A fitted model's guesses for known or invented materials.

ML-r2SCAN run on Bi2O4Ra [I41/amd, tetragonal], point defect Vac_O^{0}, O-rich finished: energy of formation = 3.43 eV
ML-r2SCAN run on luberoite (Pt5Se4), point defect Vac_Pt^{0}, Pt-rich finished: energy of formation = 1.61 eV
ML-r²SCAN+rVV10 run on MnSb5Y3 [P63/mcm, hexagonal], point defect Vac_Mn^{0}, Mn-rich finished: energy of formation = 0.60 eV
ML-r2SCAN run on Li2SnS3 [Imm2], neutral S vacancy, S-rich finished: energy of formation = 1.34 eV
ML-r2SCAN run on Nb6CS2 [C2/m], neutral Nb vacancy, Nb-rich finished: energy of formation = 1.79 eV
ML-r2SCAN run on MgN4Ti3 [Pm-3m, cubic], point defect Vac_N^{0}, N-rich finished: energy of formation = 3.05 eV
ML-r2SCAN run on BaO4Y2 [Pnma, orthorhombic], point defect Vac_Y^{0}, Y-rich finished: energy of formation = 13.18 eV
ML-r2SCAN run on InAlN2 [Pmc21], neutral N vacancy, N-rich finished: energy of formation = 2.63 eV
ML-r2SCAN run on Au5Mn2Sb [Pbam, orthorhombic], point defect Vac_Mn^{0}, Mn-rich finished: energy of formation = 0.76 eV
ML-r²SCAN+U run on InMoO4 [Cmmm, orthorhombic], point defect Vac_O^{0}, O-rich finished: energy of formation = 4.46 eV
ML-r2SCAN run on NiSY2 [Cmcm, orthorhombic], point defect Vac_S^{0}, S-rich finished: energy of formation = 4.91 eV
ML-r2SCAN run on B6O16Sr3Zr2 [P-1, triclinic], point defect Vac_Sr^{0}, Sr-rich finished: energy of formation = 11.13 eV
ML-r2SCAN run on Al9Cu3Sn10Yb6 [I4/m, tetragonal], point defect Vac_Yb^{0}, Yb-rich finished: energy of formation = 2.12 eV
ML-r2SCAN run on As2Pd2Sc [I4/mmm, tetragonal], point defect Vac_Sc^{0}, Sc-rich finished: energy of formation = 2.66 eV
ML-r2SCAN run on Ca2Rh3Si [R-3m, rhombohedral], point defect Vac_Rh^{0}, Rh-rich finished: energy of formation = 1.91 eV
ML-r²SCAN+rVV10 run on FLaMgS2 [P4/nmm, tetragonal], point defect Vac_Mg^{0}, Mg-rich finished: energy of formation = 5.33 eV
ML-r²SCAN+rVV10 run on In2P2Pb [P63/mmc, hexagonal], point defect Vac_In^{0}, In-rich finished: energy of formation = 1.91 eV
ML-r2SCAN run on BaMg3Te5Zn [P213, cubic], point defect Vac_Zn^{0}, Zn-rich finished: energy of formation = 2.41 eV
ML-r2SCAN run on AlCa2Ni4P3 [P-4m2, tetragonal], point defect Vac_P^{0}, P-rich finished: energy of formation = 2.90 eV
ML-r2SCAN run on Al2CdCu3O12Sb2 [Pn-3, cubic], point defect Vac_O^{0}, O-rich finished: energy of formation = 3.87 eV
ML-r2SCAN run on Y4Ru3Au [P4/mmm], neutral Ru vacancy, Ru-rich finished: energy of formation = 0.53 eV
ML-r2SCAN run on Ag23CoCu18Pt3 [R3m, rhombohedral], point defect Vac_Pt^{0}, Pt-rich finished: energy of formation = 1.19 eV
ML-r2SCAN run on CsCu5S3 [P3, trigonal], point defect Vac_S^{0}, S-rich finished: energy of formation = 2.55 eV
ML-r2SCAN run on NdZn2 [Imma, orthorhombic], point defect Vac_Zn^{0}, Zn-rich finished: energy of formation = 1.27 eV